Estimated by a model fitted to DFT

Formula  Symmetry  Case  Functional  Remark  Result
baddeleyite-type HfO2  -  P on O's site next to Sc on Hf's site  ML-estimated HSE06  shallow levels aren't counted  energy of the 0/-2 transition above the valence band top 2.83 eV
hexagonal GaN  -  Cl on N's site next to Sc on Ga's site  surrogate HSE06  -  charge-conserving binding energy for Cl_N(0) + Sc_Ga(0) → Cl_N–Sc_Ga(0) 0.26 eV
zincite (ZnO)  -  C_Zn-Ga_Zn pair  ML-predicted HSE06  -  association energy for C_Zn(0) + Ga_Zn(+1) → C_Zn–Ga_Zn(+1) 0.28 eV
sinoite (Si2N2O)  -  I on N's site next to N on O's site  ML-estimated HSE06  shallow levels aren't counted  ε(-1/-3) above the valence band maximum 6.54 eV
3C-SiC  F-43m  Ag_C-Al_Si complex  surrogate HSE06  shallow levels aren't counted  ε(+2/+1) referenced to the valence band edge 0.15 eV
hexagonal La2O3  -  Al on La's site next to La on O's site  ML-predicted HSE06  -  pair binding energy at total charge -1 1.57 eV
Si-I  -  Co_i-H_i complex  ML-estimated HSE06  -  binding energy with pair and constituents neutral 1.71 eV
HfZrO4  Pc  Al substituting for Hf next to substitutional Ti on the Zr sublattice, an ordered alloy  estimated HSE06  shallow levels aren't counted  transition level for -2/-3 relative to the VBM 5.26 eV
α-Al2O3  R-3c  first-neighbour pair formed by a single Sr atom replacing Al and N occupying one O site  ML-estimated HSE06  -  energy released by the reaction N_O(+2) + Sr_Al(0) → N_O–Sr_Al(+2) 3.13 eV
β-Ga2O3  -  gallium vacancy paired with a nitrogen interstitial  estimated HSE06  -  energy lowering upon pairing, v_Ga(-1) + N_i(+2) → v_Ga–N_i(+1) 3.74 eV
bixbyite In2O3  -  C occupying one O site paired with a single O atom replacing In at nearest-neighbour distance  ML-estimated HSE06  shallow levels aren't counted  +5/+3 thermodynamic level below the CBM 1.16 eV
InGaZnO4  P2/m  complex of Al substituting for In and As on the O sublattice at nearest-neighbour separation, an ordered alloy  ML-estimated HSE06  -  binding energy associated with Al_In(0) + As_O(0) → Al_In–As_O(0) 0.43 eV
β-Si3N4  -  Be_i-Cr_i complex  ML-estimated HSE06  shallow levels aren't counted  transition level above valence band (0/-1) 5.08 eV
wurtzite AlN  -  nearest-neighbor pair of a N_i interstitial and niobium replacing an aluminum atom  estimated HSE06  shallow levels aren't counted  location of ε(-2/-3) above the valence band edge 5.32 eV
wurtzite BeO  P63mc  Cl_O-Ge_Be complex  ML-predicted HSE06  -  binding energy for all-neutral constituents 2.18 eV
C  Fd-3m  substitutional In on the C site next to N at a site normally held by C  estimated HSE06  -  binding energy (positive if they attract) (In_C(-1) + N_C(0) → In_C–N_C(-1)) 2.07 eV
cubic Sc2O3  -  O at a Sc site paired with the O vacancy  ML-estimated HSE06  -  neutral complex dissociation energy 3.33 eV
h-BN  P63/mmc  Nb on B's site next to interstitial H  estimated HSE06  -  binding energy in the neutral charge state 3.2 eV
monoclinic ZrO2  P21/c  1NN complex of Ga on the Zr sublattice with substitutional Be on the Zr site  ML-predicted HSE06  -  binding energy for all-neutral constituents 1.2 eV
zinc-blende GaAs  -  chlorine atom occupying an arsenic site next to yttrium in place of one gallium atom  ML-estimated HSE06  -  energy gain upon Cl_As(+2) + Y_Ga(0) → Cl_As–Y_Ga(+2) 0.45 eV
ZrSiO4  I41/amd  O monovacancy and Fe at a site normally held by Zr side by side  surrogate HSE06  shallow levels aren't counted  E_C − ε(-1/-2) 2.14 eV
zinc-blende GaSb  F-43m  nearest-neighbor pair of interstitial beryllium and hafnium at a gallium site  ML-predicted HSE06  shallow levels aren't counted  transition level above valence band (+1/-1) 0.76 eV
cubic BAs  F-43m  Mo on B's site next to a vacancy of As  ML-predicted HSE06  -  stabilization energy of the pair in Mo_B(+1) + v_As(-1) → Mo_B–v_As(0) 3.18 eV
argutite (GeO2)  -  complex of Si at a Ge site and an extra, interstitial Fe atom  ML-predicted HSE06  -  binding energy (attraction positive) for Si_Ge(0) + Fe_i(+3) → Si_Ge–Fe_i(+3) 0.23 eV